Q: What does ML-r²SCAN give for Nb8In7NaF48 [R-3]?
A: The bulk modulus B0 is 11 GPa.

Task: estimate the ML-r²SCAN result for Hg2Ag2GeO5 [C2].
Answer: bulk modulus B0 56 GPa

Q: What does ML-r²SCAN give for La6CoIn2 [C2221]?
A: The bulk modulus B0 is 36 GPa.

Task: estimate the ML-r²SCAN result for NaCoPtO4 [Pmmn].
Answer: bulk modulus B0 101 GPa

Q: What does ML-r²SCAN give for V3La6SiO2 [P63mc]?
A: The bulk modulus B0 is 61 GPa.

Task: estimate the ML-r²SCAN result for CoTi3Zr2 [R-3m].
Answer: bulk modulus B0 116 GPa

Q: What does ML-r²SCAN+rVV10 give for N6H18B10O2 [P4122]?
A: The bulk modulus B0 is 19 GPa.

Q: What does ML-r²SCAN give for RhPd9Fe2Ga2Hf [P21/m]?
A: The bulk modulus B0 is 181 GPa.